ML-HSE06 gives RaAs2O6 (space group P2) an ε_inf of 3.01.
ML-r²SCAN gives Rb4Hg2AuCl7 (space group P2_1/m) an ε_inf of 2.83.
ML-HSE06 predicts that MgZnGaSbN4 (space group P6_3/m) has an ε_inf of 5.20.
ML-r2SCAN and r2SCAN+rVV10 predicts that HgMgSeS (space group R3m) has an ε_inf of 6.66.
ML-r²SCAN predicts that SrAl4O7 (space group P3m1) has an ε∞ (r2SCAN) of 2.73.
ML-HSE06 predicts that Mn2InSb3Se8 (space group P21/m) has an ε_inf of 11.2.
ML-r2SCAN and HSE06 predicts that Zn3MgS4 (space group P3m1) has an ε_inf of 4.75.
ML-r²SCAN predicts that C3H10N9NaO5 (space group Pc) has an ε_inf of 2.63.